Estimates, from a fitted model

Columns: ML-estimated formation enthalpy [eV/atom]; ML-estimated Debye temperature [K]; ML-estimated bulk modulus [GPa]; ML-estimated thermal conductivity [W/(m K)]
P2F, -0.97 250 12.4 6.9
NaSc6NO11, -3.28 580 149 3.26
KSi4Cl, -0.50 380 43.9 4.02
LiFeF4, -2.77 460 61 3.87
K2SO3, -1.95 290 27.1 1.45
NbPd4, -0.32 320 205 32.4
Tb3NdS5, -2.35 280 84 5.3
Ag2TeP6H2O20, -1.89 350 44.0 1.72
Al2CuSi, -0.11 450 100 63
TiGaB, -0.71 630 156 33.3
Cl2N6, 0.56 180 7.1 2.60
RbIn9Te14, -0.48 150 21.3 0.63
TbOF, -4.21 410 140 5.00
FeK4O3, -1.50 270 38.5 2.01
V2GaO, -1.23 430 166 6.0
La2Ti2O2, -2.11 300 89 6.4
Rb2CsCeBr6, -2.14 130 13.6 0.57
Cs3N60, 0.22 120 5.4 1.30
TiCN2, -0.73 570 118 13.8
Sb4Pt9, -0.37 210 181 10.2
EuAl0.98Ga3.02 (space group I4/mmm), -0.48 280 58 15.6
ScClO, -3.34 360 42.5 8.3
PdW, -0.02 370 266 43.2
Cs2LaBr5 (space group #62), -2.25 130 14.5 0.492
InH8S2NO10, -1.22 330 26.2 1.08
ErLi0.9Na0.1Bi, -0.75 200 54 1.74
Na13Zn, 0.01 160 7.6 82
ZrSiNi2, -0.78 400 167 10.0
CsNaWH4O6, -1.68 240 23.8 0.89
AgAsS, -0.11 180 50.0 0.74
Cu2ScPd2, -0.52 300 140 58
Rb2BeO2, -2.08 250 41.5 1.49